{"compound": "Ca2ScVO6", "space_group": "P21/c, monoclinic", "method": "ML-DFT (r2SCAN)", "specific heat at constant volume at 298 K [J/(g K)]": 0.722}
{"compound": "Ca14Mg7BAuF47", "space_group": "Pm, monoclinic", "method": "ML-DFT (r2SCAN)", "specific heat at constant volume at 298 K [J/(g K)]": 0.772}
{"compound": "Rb2Hg7S8", "space_group": "P-3m1, trigonal", "method": "ML-r2SCAN+rVV10", "specific heat at constant volume at 298 K [J/(g K)]": 0.214}
{"compound": "BaSb2Te4", "space_group": "C2/m, monoclinic", "method": "ML-r2SCAN+rVV10", "specific heat at constant volume at 298 K [J/(g K)]": 0.193}
{"compound": "ScMoO4Cl", "space_group": "C2/m, monoclinic", "method": "ML-DFT (r2SCAN)", "specific heat at constant volume at 298 K [J/(g K)]": 0.564}
{"compound": "Au2O3", "space_group": "R-3c", "method": "ML-DFT (r2SCAN)", "specific heat at constant volume at 298 K [J/(g K)]": 0.218}
{"compound": "Ag6SnMoSe8", "space_group": "P-1, triclinic", "method": "ML-DFT (r2SCAN)", "specific heat at constant volume at 298 K [J/(g K)]": 0.258}
{"compound": "YAgOSe", "space_group": "P21, monoclinic", "method": "ML-r2SCAN+rVV10", "specific heat at constant volume at 298 K [J/(g K)]": 0.307}
{"compound": "CdIn4Br6", "space_group": "P4/mnc, tetragonal", "method": "ML-r2SCAN+rVV10", "specific heat at constant volume at 298 K [J/(g K)]": 0.256}
{"compound": "AgMgInSe3", "space_group": "I-4", "method": "ML-r2SCAN+rVV10", "specific heat at constant volume at 298 K [J/(g K)]": 0.292}
{"compound": "NaCoO2", "space_group": "R-3c, rhombohedral", "method": "ML-DFT (r2SCAN)", "specific heat at constant volume at 298 K [J/(g K)]": 0.623}
{"compound": "WB", "space_group": "Cmcm", "method": "ML-DFT (r2SCAN)", "specific heat at constant volume at 298 K [J/(g K)]": 0.192}
{"compound": "Al5As3Se3", "space_group": "Pmc21, orthorhombic", "method": "ML-r2SCAN+rVV10", "specific heat at constant volume at 298 K [J/(g K)]": 0.406}
{"compound": "NiZr6F15", "space_group": "Im-3m, cubic", "method": "ML-DFT (r2SCAN)", "specific heat at constant volume at 298 K [J/(g K)]": 0.535}
{"compound": "DyNaTe2", "space_group": "P-421m, tetragonal", "method": "ML-r2SCAN+rVV10", "specific heat at constant volume at 298 K [J/(g K)]": 0.218}
{"compound": "K2NaGaN2", "space_group": "Ibam", "method": "ML-r2SCAN+rVV10", "specific heat at constant volume at 298 K [J/(g K)]": 0.652}
{"compound": "SrSc4Fe2S2O7", "space_group": "Pmmn", "method": "ML-DFT (r2SCAN)", "specific heat at constant volume at 298 K [J/(g K)]": 0.583}
{"compound": "LiTbP4O12", "space_group": "C2/c, monoclinic", "method": "ML-DFT (r2SCAN)", "specific heat at constant volume at 298 K [J/(g K)]": 0.579}
{"compound": "KCa6CdRuO14", "space_group": "P31c, trigonal", "method": "ML-DFT (r2SCAN)", "specific heat at constant volume at 298 K [J/(g K)]": 0.647}
{"compound": "Cd2Cu2Ag12Ge2Se2O21", "space_group": "P4/nmm, tetragonal", "method": "ML-DFT (r2SCAN)", "specific heat at constant volume at 298 K [J/(g K)]": 0.364}
{"compound": "NaIrSe2", "space_group": "Fd-3m, cubic", "method": "ML-r2SCAN+rVV10", "specific heat at constant volume at 298 K [J/(g K)]": 0.251}
{"compound": "Ta4O7", "space_group": "P-1, triclinic", "method": "ML-r2SCAN+U", "specific heat at constant volume at 298 K [J/(g K)]": 0.252}
{"compound": "VW2", "space_group": "Immm", "method": "ML-DFT (r2SCAN)", "specific heat at constant volume at 298 K [J/(g K)]": 0.165}
{"compound": "BaSnTi3O9", "space_group": "P-6c2, hexagonal", "method": "ML-DFT (r2SCAN)", "specific heat at constant volume at 298 K [J/(g K)]": 0.489}